Output of a DFT surrogate for materials that may not exist (not first-principles results)

formula, space group, system, theory, valence band maximum below the vacuum level [eV]
CdBi2HfAs4, "I-42m, no. 121", "(101) facet, from the bulk band edges", ML-r2SCAN+rVV10, 4.67
SrLaAlGeO6, "P4/nmm, no. 129", "(111) facet, from the bulk band edges", ML-HSE06, 6.68